Read every value below as a machine-learned estimate of what the stated method would give, not as a calculation or measurement. Some random noise has been added.

Result for a single Hf atom replacing Cd with an interstitial Hf atom as its nearest neighbour in zinc-blende CdTe, surrogate HSE06 level, association energy (energy released on pairing, with all species neutral): 0.93 eV.
The binding energy (energy released when two neutral defects form a neutral pair) obtained with surrogate HSE06 for P at a site normally held by N adjacent to Te on the N sublattice in β-Si3N4 is 1.2 eV.
Surrogate HSE06 | the 1NN complex of the vanadium interstitial with a single P atom replacing In in InGaZnO4 (P2/m) | complex binding energy (sum of the two neutral formation energies minus that of the neutral pair) | about 2.7 eV
Applied to the Ge_Zn substitutional defect and an extra vanadium atom between lattice sites on neighbouring sites in zinc-blende ZnS, surrogate HSE06 gives the pair binding energy (neutral charge states, negative if unbound) as 2.5 eV.
In the surrogate HSE06 description of a complex of Se on the O sublattice and Sb substituting for O at nearest-neighbour separation in zircon, ZrSiO4 (remark: all defects neutral), the pair binding energy is about 1.1 eV.
In the case of Au occupying one Ce site next to the Zr interstitial in fluorite CeO2, the neutral-pair binding energy from surrogate HSE06 is about 5.27 eV.
